Estimates from a network trained on simulations (not calculations):

Task: estimate the ML-r2SCAN+rVV10 result for melt-quenched amorphous Zn₀.₅₆P₀.₂Sn₀.₁₄In₀.₁Ox (remark: a learned potential made the glass).
Answer: Young's modulus 90 GPa

Task: estimate the ML-r2SCAN+rVV10 result for melt-quenched amorphous Hf₀.₆₁Zr₀.₃Y₀.₀₉Ox (remark: a learned potential made the glass).
Answer: Young's modulus 144 GPa

Q: What does ML-r2SCAN+rVV10 give for melt-quenched amorphous Nb₀.₅₉Sr₀.₂₇La₀.₁₄Ox (remark: a learned potential made the glass)?
A: The Young's modulus is 65 GPa.

Task: estimate the ML-r2SCAN+rVV10 result for melt-quenched amorphous Hf₀.₄₈Ta₀.₂₇Y₀.₁₄Si₀.₁₁Ox (remark: a learned potential made the glass).
Answer: Young's modulus 117 GPa

Q: What does ML-r2SCAN+rVV10 give for melt-quenched amorphous Ni–Si–N–H (14 at.% Ni, 71 at.% Si, 9 at.% N and 6 at.% H, ρ = 2.535 g/cm³) (remark: a learned potential made the glass)?
A: The Young's modulus is 130 GPa.

Q: What does ML-r²SCAN give for a-La–Fe–Nb–B (70 at.% La, 9 at.% Fe, 5 at.% Nb and 16 at.% B) (remark: a learned potential made the glass; the modulus is about 15% above a fully relaxed glass's)?
A: The Young's modulus is 30.6 GPa.

Task: estimate the ML-r2SCAN+rVV10 result for amorphous S45Pb38Hf17 oxide (remark: a learned potential made the glass).
Answer: Young's modulus 40.7 GPa

Q: What does ML-r2SCAN+rVV10 give for amorphous B73As16La11 oxide (remark: a learned potential made the glass)?
A: The Young's modulus is 44.2 GPa.

Q: What does ML-r²SCAN give for amorphous Fe62B17Co21 (remark: a learned potential made the glass; the modulus is about 15% above a fully relaxed glass's)?
A: The Young's modulus is 171 GPa.

Q: What does ML-r2SCAN+rVV10 give for amorphous Si54Zr17Al18Ti11 oxide (remark: a learned potential made the glass)?
A: The Young's modulus is 79 GPa.

Q: What does ML-r2SCAN+rVV10 give for melt-quenched amorphous Si₀.₄₉Hf₀.₄Al₀.₁₁Ox (remark: a learned potential made the glass)?
A: The Young's modulus is 91 GPa.

Task: estimate the ML-r2SCAN+rVV10 result for amorphous Zr61Hf36La3 oxide (remark: a learned potential made the glass).
Answer: Young's modulus 140 GPa